According to ML-r2SCAN+rVV10 with HSE06 band edges, the rhombohedral Sb2Te3(0001)/cubic GaAs(110) interface has a valence offset (film less substrate) of 0.15 eV.

At the ML-r2SCAN+rVV10 with HSE06 band edges level, the cubic InP(110)/tetragonal InGaP2(001) [zincblende (100)] interface shows a valence offset (film less substrate) of -0.11 eV.

According to ML-r2SCAN+rVV10 with HSE06 band edges, the fluorite CaF2(111)/tetragonal Tb2O2Te(101) interface (remark: 4f levels left out) has a valence offset (film less substrate) of -6.33 eV.

According to ML-r2SCAN+rVV10 with HSE06 band edges, the trigonal Cs2PtC2(10-10)/c-BN(110) interface has a valence offset (film less substrate) of 4.38 eV.

According to ML-r2SCAN+rVV10 with HSE06 band edges, the rock-salt MgO(100)/fluorite CaF2(111) interface has a valence offset (film less substrate) of 3.53 eV.

According to ML-r2SCAN+rVV10 with HSE06 band edges, the orthorhombic CaCl2(010)/monoclinic Cu2GeS3(010) interface has a valence offset (film less substrate) of -3.02 eV.

At the ML-r2SCAN+rVV10 with HSE06 band edges level, the orthorhombic SrHfO3(010)/cubic CsPbCl3(100) interface shows a valence offset (film less substrate) of -2.66 eV.

At the ML-r2SCAN+rVV10 with HSE06 band edges level, the hexagonal CdS(0001)A/cubic BeS(111)B interface shows a valence offset (film less substrate) of 0.03 eV.